Machine-learning estimates, not calculations

## film of YbPd (110) on Ru2B3 (10-12)
ML-predicted r2SCAN+rVV10 results
separation work: 3.2 J m-2

## film of Nb3B4 (001) on cubic SrZrO3 (110)
ML-predicted r2SCAN+rVV10 results
remark: this method failed a lab check: work of separation
separation work: 2.4 J m-2

## film of Ti2AlN (10-10) on NaI (100)
ML-predicted r2SCAN+rVV10 results
remark: this method failed a lab check: work of separation
separation work: 0.4 J m-2

## film of WP2 (111) on Mg2Si (111)
ML-predicted r2SCAN+rVV10 results
remark: this method failed a lab check: work of separation
separation work: 1.5 J m-2

## film of MoSi2 (001) on AlSb (100)
ML-predicted r2SCAN+rVV10 results
remark: this method failed a lab check: work of separation
separation work: 1.9 J m-2

## film of Sr3SiO5 (100) on K2PtCl4 (201)
ML-predicted r2SCAN+rVV10 results
separation work: 0.7 J m-2

## film of CrB (010) on Ti3AlC (100)
ML-predicted r2SCAN+rVV10 results
separation work: 6.6 J m-2

## film of NdMg2 (111) on MgPd (100)
ML-predicted r2SCAN+rVV10 results
separation work: 2.9 J m-2

## film of monoclinic MoO2 (010) on ZrIr3 (100)
ML-predicted r2SCAN+rVV10 results
separation work: 2.7 J m-2

## film of ZnGa2Te4 (100) on orthorhombic SrZrO3 (010)
ML-predicted r2SCAN+rVV10 results
separation work: 0.4 J m-2

## film of CaGeN2 (001) on PdS2 (001)
ML-predicted r2SCAN+rVV10 results
separation work: 1.5 J m-2

## film of BaAgSb (10-12) on ZnSiN2 (100)
ML-predicted r2SCAN+rVV10 results
separation work: 1.4 J m-2

## C2/c Pd5B2(100) on Pm-3m LuPd(111)
ML-predicted r2SCAN+rVV10 results
separation work: 3.8 J m-2

## CuPd(110) on Pd2Si(0001) (Fe2P structure)
ML-predicted r2SCAN+rVV10 results
remark: this method has passed no lab check, and failed one on pairs that react
ideal work of separation (W_sep): 3.1 J m-2

## film of As (0001) on Ti2AlC (0001)
ML-predicted r2SCAN+rVV10 results
separation work: 2.8 J m-2

## interface between Os (0001) and B-terminated aluminium diboride-structured MgB2 (10−14)
ML-predicted r2SCAN+rVV10 results
remark: this method has passed no lab check, and failed one on pairs that react
ideal work of separation (W_sep): 3.6 J m-2